{"formula": "HfPd2(013)", "sg": "Immm, no. 71", "xc": "ML-r²SCAN", "adsorption energy of N by r2SCAN [eV]": -1.3}
{"formula": "Ni3AuN(100)", "sg": "Pm-3m, no. 221", "xc": "ML-RPBE", "adsorption energy of H by RPBE [eV]": -0.3}
{"formula": "CuAl2C2(0001)", "sg": "P-3m1, no. 164", "xc": "an ML model of the study of adsorption in HSE06 (starting from r2SCAN's structures)", "adsorption energy of CO by HSE06 [eV]": -1.0}
{"formula": "Y2AuIn3", "sg": "Pmm2", "case": "(110) surface", "xc": "an ML model of the study of adsorption in HSE06+D4 (starting from r2SCAN+rVV10's structures)", "adsorption energy of S by HSE06+D4 [eV]": -2.5}
{"formula": "ZnSiO3(010)", "sg": "Cmme, no. 67", "xc": "ML-RPBE", "adsorption energy of O by RPBE [eV]": 3.5}
{"formula": "SrTiC(100)", "sg": "P4/nmm, no. 129", "xc": "ML-RPBE", "adsorption energy of N by RPBE [eV]": -1.8}
{"formula": "YTiSi(001)", "sg": "Pnma, no. 62", "xc": "ML-RPBE", "adsorption energy of O by RPBE [eV]": -2.6}
{"formula": "Cu3Sb", "sg": "Fm-3m", "case": "(110) surface", "xc": "ML-r²SCAN", "adsorption energy of CO by r2SCAN [eV]": -0.9}
{"formula": "CuHg3(10-12)", "sg": "P6_3/mcm, no. 193", "xc": "an ML model of the study of adsorption in HSE06 (starting from r2SCAN's structures)", "adsorption energy of H by HSE06 [eV]": 0.4}
{"formula": "LiCeSi2(100)", "sg": "Pnma, no. 62", "xc": "ML-r²SCAN", "adsorption energy of H by r2SCAN [eV]": -0.6}
{"formula": "Co8Ge(301)", "sg": "I4/mmm, no. 139", "xc": "ML-RPBE", "adsorption energy of N by RPBE [eV]": -0.3}
{"formula": "RbMgCoF6(110)", "sg": "Imma, no. 74", "xc": "ML-RPBE", "adsorption energy of O by RPBE [eV]": 3.3}
{"formula": "Ag7In2Ga2(31-1)", "sg": "C2/m, no. 12", "xc": "ML-RPBE", "adsorption energy of O by RPBE [eV]": 0.7}
{"formula": "Zr4Os3O14", "sg": "Cmmm", "case": "(100) surface", "xc": "an ML model of the study of adsorption in HSE06 (starting from r2SCAN's structures)", "adsorption energy of S by HSE06 [eV]": 0.7}
{"formula": "NiMg3(117)", "sg": "P4/mmm, no. 123", "xc": "an ML model of the study of adsorption in HSE06+D4 (starting from r2SCAN's structures)", "adsorption energy of CO by HSE06+D4 [eV]": -1.8}
{"formula": "NiHf2Si3", "sg": "P21/c", "case": "(100) surface", "xc": "an ML model of the study of adsorption in HSE06 (starting from r2SCAN's structures)", "adsorption energy of CO by HSE06 [eV]": -1.4}
{"formula": "Fe3RuB16(001)", "sg": "P2/m, no. 10", "xc": "ML-RPBE", "adsorption energy of N by RPBE [eV]": -0.4}
{"formula": "PbAuBi(110)", "sg": "Pnma, no. 62", "xc": "ML-BEEF-vdW, on RPBE's structures", "adsorption energy of H by BEEF-vdW [eV]": 0.4}
{"formula": "PdBi", "sg": "P213", "case": "(210) surface", "xc": "ML-RPBE", "adsorption energy of CH3 by RPBE [eV]": 1.2}
{"formula": "W9Se8(100)", "sg": "P1, no. 1", "xc": "an ML model of the study of adsorption in HSE06 (starting from r2SCAN's structures)", "adsorption energy of H by HSE06 [eV]": -0.1}
{"formula": "ZrFe2SiC(010)", "sg": "Cmcm, no. 63", "xc": "an ML model of the study of adsorption in HSE06 (starting from r2SCAN's structures)", "adsorption energy of O by HSE06 [eV]": -1.1}
{"formula": "CeNiAsO(103)", "sg": "P4/nmm, no. 129", "xc": "ML-RPBE", "adsorption energy of S by RPBE [eV]": -1.0}
{"formula": "Pt3Pd2Sn3(201)", "sg": "Cmcm, no. 63", "xc": "ML-r²SCAN", "adsorption energy of C by r2SCAN [eV]": 3.4}
{"formula": "K2NaAlP2", "sg": "Ibam", "case": "(121) surface", "xc": "an ML model of the study of adsorption in HSE06+D4 (starting from r2SCAN's structures)", "adsorption energy of CO by HSE06+D4 [eV]": -0.5}
{"formula": "Sr2Y2Al3TaO12(100)", "sg": "P1, no. 1", "xc": "an ML model of the study of adsorption in HSE06 (starting from r2SCAN+rVV10's structures)", "adsorption energy of H by HSE06 [eV]": 0.4}
{"formula": "Al2Fe2CoCu(112)", "sg": "P4/mmm, no. 123", "xc": "ML-RPBE", "adsorption energy of CO by RPBE [eV]": -1.7}
{"formula": "MoRh6Pd(110)", "sg": "P4/mmm, no. 123", "xc": "ML-RPBE", "adsorption energy of H by RPBE [eV]": -0.5}
{"formula": "TeLiRh5Au5In20(100)", "sg": "Cm, no. 8", "xc": "ML-RPBE", "adsorption energy of O by RPBE [eV]": 0.5}
{"formula": "Ti2Al2N(0001)", "sg": "R-3m, no. 166", "xc": "an ML model of the study of adsorption in HSE06+D4 (starting from r2SCAN's structures)", "adsorption energy of HCOO by HSE06+D4 [eV]": -2.4}
{"formula": "HgCd2MgTe4(001)", "sg": "P-4m2, no. 115", "xc": "ML-RPBE", "adsorption energy of O by RPBE [eV]": 1.9}
{"formula": "AlGeO2N(101)", "sg": "Cc, no. 9", "xc": "an ML model of the study of adsorption in HSE06 (starting from r2SCAN's structures)", "adsorption energy of O by HSE06 [eV]": 2.1}
{"formula": "In2Nb8O21(010)", "sg": "C2/m, no. 12", "xc": "ML-RPBE", "adsorption energy of CO by RPBE [eV]": -0.5}